Surrogate-model predictions

With ML-estimated r2SCAN+rVV10, we obtain for a film of Au (001) on CrB-structured YSi (111) (remark: this method has passed no lab check, and failed one on pairs that react) a work of separation of 2.5 J/m².
With ML-estimated r2SCAN+rVV10, we obtain for a tetragonal TaP (101)/rhombohedral B6As (10-11) stack (remark: this method failed a lab check: work of separation) a work of separation of 2.49 J/m².
Calculations on Fm-3m Au(110) on I-42d ZnSnSb2(110) with ML-estimated r2SCAN+rVV10 (remark: this method failed a lab check: work of separation) yield a work of separation of 1.54 J/m².
With ML-estimated r2SCAN+rVV10, we obtain for Fm-3m TiC(100) on Pm-3m NbRh3(110) a work of separation of 3.26 J/m².
Calculations on Pm-3m PrB6(111) on P63/mmc Ti2AlC(0001) with ML-estimated r2SCAN+rVV10 yield a work of separation of 3.87 J/m².
Calculations on an orthorhombic Pb3O4 (110)/monoclinic V2O5 (001) stack with ML-estimated r2SCAN+rVV10 yield a work of separation of 0.37 J/m².
With ML-estimated r2SCAN+rVV10, we obtain for a cubic V3Ge (110)/cubic ScAuSn (110) stack (remark: this method failed a lab check: work of separation) a work of separation of 3.34 J/m².
Calculations on a fcc Au (110)/trigonal Ti2O (10-10) stack with ML-estimated r2SCAN+rVV10 yield a work of separation of 4 J/m².
Calculations on an orthorhombic perovskite NaMgF3 (010)/olivine-type BeAl2O4 (101) stack with ML-estimated r2SCAN+rVV10 yield a work of separation of 1.9 J/m².
With ML-estimated r2SCAN+rVV10, we obtain for an orthorhombic Sr2Si (100)/aragonite-type NdBO3 (101) stack a work of separation of 1.21 J/m².
With ML-estimated r2SCAN+rVV10, we obtain for an orthorhombic AuSn4 (010)/orthorhombic GeS (100) stack (remark: this method failed a lab check: work of separation) a work of separation of 0.43 J/m².
With ML-estimated r2SCAN+rVV10, we obtain for an orthorhombic HfTe5 (010)/monoclinic Bi2O3 (010) stack (remark: this method failed a lab check: work of separation) a work of separation of 0.19 J/m².